| formula | space group | method | predicted least direct gap [eV] |
|---|---|---|---|
| K3La2GeSe6 | C2/m | ML-r²SCAN+rVV10 | 0.72 |
| Mg$_3$ZnTe$_4$ | Pmn2$_1$ | ML-HSE06 | 3.06 |